crystal & theory & remark & result \\
\hline
Ta$_2$C contact to AlP (001) & ML-r²SCAN with HSE06 band edges & this method failed a lab check & electron barrier 0.5 eV \\
amorphous Ga–Ge–S (17 at.% Ga, 23 at.% Ge and 60 at.% S) & ML-r²SCAN+D3 & a learned potential made the glass & formation energy -0.4 eV/atom \\